# Approximate values from a learned model (not first-principles results)

[ML-DD-RSH-CAM] ZrGe₂F₈ [C2/m], fluorine-site vacancy (remark: further charges may be stable): transition level above valence band (+1/0) = 4.96 eV
[ML-r2SCAN+rVV10 with HSE06 band edges] SnSe2 [R-3m], F on Se's site (remark: further charges may be stable): transition level above valence band (+1/0) = 1.17 eV
[ML-HSE] YScO3 [P63cm], Eu on Sc's site (remark: further charges may be stable): transition level above valence band (+1/0) = 0.76 eV
[ML-HSE] Ga₃O₃(PO₄) [R3m], substitutional praseodymium impurity at the gallium site (remark: further charges may be stable; 4f levels left out): transition level above valence band (+1/0) = 1.24 eV
[ML-HSE] ScTaO₄ [I4₁/a], oxygen-site vacancy (remark: further charges may be stable): transition level above valence band (+1/0) = 4.22 eV
[ML-HSE] ScVO₄ [Cmcm], substitutional fluorine impurity at the oxygen site (remark: further charges may be stable): transition level above valence band (+1/0) = 3.05 eV
[ML-r2SCAN with HSE06 band edges] CdSe [P63mc], Se vacancy (remark: further charges may be stable): transition level above valence band (+1/0) = 1.08 eV
[ML-r2SCAN+rVV10 with HSE06 band edges] Zr2TeS6 [C2/m], Nb on Zr's site (remark: further charges may be stable): transition level above valence band (+1/0) = 1.07 eV
[ML-r2SCAN+rVV10 with HSE06 band edges] K₂Zn₃S₄ [Ibam], native potassium interstitial (remark: further charges may be stable): transition level above valence band (+1/0) = 3.53 eV
[ML-r2SCAN with HSE06 band edges] Ra₂InTaO₆ [Fm3̄m], oxygen-site vacancy (remark: further charges may be stable): transition level above valence band (+1/0) = 3.03 eV
[ML-HSE] CdGaON [Pca21], interstitial H (remark: further charges may be stable): transition level above valence band (+1/0) = 1.65 eV
[ML-HSE] KInO2 [R-3m], In on K's site (remark: further charges may be stable): transition level above valence band (+1/0) = 3.02 eV
[ML-r2SCAN with HSE06 band edges] PrInO₃ [Pnma], substitutional zirconium impurity at the praseodymium site (remark: further charges may be stable; 4f levels left out): transition level above valence band (+1/0) = 4.13 eV
[ML-r2SCAN with HSE06 band edges] CeCoF₆ [R3̄m], substitutional strontium impurity at the cerium site (remark: further charges may be stable): transition level above valence band (+1/0) = 0.55 eV
[ML-r2SCAN with HSE06 band edges] MgC₂O₄ [Pmna], substitutional chlorine impurity at the oxygen site (remark: further charges may be stable): transition level above valence band (+1/0) = 2.88 eV
[ML-HSE] LaTaO4 [C2/c], Cl on O's site (remark: further charges may be stable): transition level above valence band (+1/0) = 4.37 eV
[ML-r2SCAN with HSE06 band edges] Na₂PtH₆ [Fm3̄m], substitutional scandium impurity at the sodium site (remark: further charges may be stable): transition level above valence band (+1/0) = 4.22 eV
[ML-r2SCAN+rVV10 with HSE06 band edges] MgSnAs2 [I-42d], O on As's site (remark: further charges may be stable): transition level above valence band (+1/0) = 0.36 eV
[ML-r2SCAN+rVV10 with HSE06 band edges] ordered ZnSe₀.₅S₀.₅ [P3m1], substitutional gadolinium impurity at the zinc site (remark: further charges may be stable; 4f levels left out): transition level above valence band (+1/0) = 2.64 eV
[ML-HSE] chalcopyrite Ga₀.₅Al₀.₅N, substitutional silicon impurity at the gallium site (remark: further charges may be stable): transition level above valence band (+1/0) = 4.24 eV
[ML-HSE] Ba₂InSiAgAs₂P₂ [P1̄], native barium interstitial (remark: further charges may be stable): transition level above valence band (+1/0) = 1.05 eV
[ML-r²SCAN] ordered InAs₀.₅P₀.₅ [Pna2₁], phosphorus antisite on the indium site (remark: further charges may be stable): transition level above valence band (+1/0) = 0.84 eV
[ML-HSE] BaYCuSe3 [Cmcm], Zr on Y's site (remark: further charges may be stable): transition level above valence band (+1/0) = 1.44 eV